A fitted model's guesses for materials that may not exist (not simulated directly)

Calculations on Al2 Hg1 O6 Si1 (P2$_{1}$/c, no. 14) with ML-r2SCAN yield a static permittivity of 10.
Calculations on Cl3 Fe1 (R$\bar{3}$, no. 148) with ML-r²SCAN+U+rVV10 and HSE06 yield a static permittivity of 8.
With ML-r²SCAN and r²SCAN+rVV10, we obtain for Bi1 Br1 O1 (Pnma, no. 62) a static permittivity of 34.
With ML-r²SCAN and r²SCAN+rVV10, we obtain for Ca4 Cd1 S5 (R3m, no. 160) a static permittivity of 7.
Calculations on Al1 F4 (P4$_{2}$/mnm, no. 136) with ML-r²SCAN+U+rVV10 and HSE06 yield a static permittivity of 4.8.
Calculations on Ba2Zn2O2TeS (P-1) with ML-r2SCAN yield a static permittivity of 13.
Calculations on Bi1 Ca1 O5 P1 (P$\bar{1}$, no. 2) with ML-r²SCANh yield a static permittivity of 12.
With ML-PBEsol+U, we obtain for Sr3Cu2O5 (Immm) a static permittivity of 15.
With ML-r2SCAN, we obtain for Ba2 Co2 Mo2 O12 Zn1 (R$\bar{3}$, no. 148) a static permittivity of 15.
With ML-r²SCAN and r²SCAN+rVV10, we obtain for BaLaYB2S8 (R3) a static permittivity of 12.
With ML-r2SCAN, we obtain for Ba1 F6 Sn2 (C2/c, no. 15) a static permittivity of 13.
With ML-r²SCAN and HSE06, we obtain for Ca2 K3 N3 Na9 O18 Pu1 (R3, no. 146) a static permittivity of 8.
Calculations on B2 Ge2 Mn4 O13 (Pba2, no. 32) with ML-HSE06 yield a static permittivity of 10.
Calculations on Ba1 Cu2 O2 (I4$_{1}$/amd, no. 141) with ML-r2SCAN yield a static permittivity of 15.
Calculations on AgAlAs2O7 (P21/c) with ML-r2SCAN yield a static permittivity of 9.
Calculations on F9 Mo1 O1 Sb1 (P2$_{1}$/c, no. 14) with ML-r²SCAN and r²SCAN+rVV10 yield a static permittivity of 4.6.
With ML-r²SCAN+U, with HSE06's ε∞, we obtain for Ge8 O13 (R$\bar{3}$, no. 148) a static permittivity of 11.
With ML-r²SCAN, with HSE06's ε∞, we obtain for Al1 Cr1 O5 Si1 (Pnma, no. 62) a static permittivity of 7.
Calculations on Cu2 F1 O2 Rh1 (Pnma, no. 62) with ML-r2SCAN yield a static permittivity of 11.
Calculations on I3 O9 Y1 (P2$_{1}$/c, no. 14) with ML-r2SCAN yield a static permittivity of 11.
Calculations on In3 O16 Sc3 Si2 Zn3 (Fmm2, no. 42) with ML-r2SCAN yield a static permittivity of 14.
With ML-r²SCANh, we obtain for Cr1 H1 La1 O5 (P2$_{1}$/c, no. 14) a static permittivity of 12.
Calculations on Ni1 O4 S1 (Pnma, no. 62) with ML-r²SCAN+U and HSE06 yield a static permittivity of 7.
With ML-r2SCAN, we obtain for Hf1 In2 S3 (P2$_{1}$/m, no. 11) a static permittivity of 42.